Approximate values from a learned model for possibly hypothetical materials (not simulated directly)

With ML-r²SCAN, we obtain for orthorhombic MgInCrS4 in Imma an effective mass of electrons of 1.0 m₀.